Values estimated by a neural network for materials that may not exist (not first-principles results)

With ML-r2SCAN with HSE06 band edges, we obtain for Zn on In's site in NiZn2InSe4 in I-42m (remark: further charges may be stable) an acceptor ionization energy (0/−) of 0.20 eV.
Calculations on interstitial Na in InGa3O6 in P-1 with an ML model of the study of a defect (r2SCAN, against HSE06's band edges) (remark: further charges may be stable) yield a mid-gap defect formation energy in the most favourable chemical-potential limit of 0.81 eV.
With ML-r2SCAN, we obtain for amorphous Fe62B29Ta5W4 alloy (remark: a learned potential made the glass) an energy of formation from the elements of 0.00 eV per atom.
With ML-r2SCAN, we obtain for Ga2Mg3PdSn3 in P-62m a bulk modulus K of 63 GPa.
Calculations on an a-Ti0.7Hf0.3O2/GaN stack with ML-r2SCAN with hybrid band edges (remark: a learned potential made the glass; this method failed a lab check) yield a conduction band offset of Ti0.7Hf0.3O2 with respect to GaN of 0.81 eV.
Calculations on Ca7Mg8NbSi15 in Fmm2 with ML-r2SCAN yield a plasma frequency of 2.00 eV.
With ML-r2SCAN, we obtain for Al8B4C3Si in P21 (temperature: 300) an average LTC at 300 K excluding isotope scattering, from r2SCAN Boltzmann transport calculations of 13.5 W/(m·K).
Calculations on GaAs0.75Sb0.25/Hg0.25Mg0.75S0.3125Se0.6875 on GaP(001) with ML-HSE06 + SOC (remark: this method failed a lab check) yield a valence band offset of GaAs0.75Sb0.25 with respect to Hg0.25Mg0.75S0.3125Se0.6875 of 1.66 eV.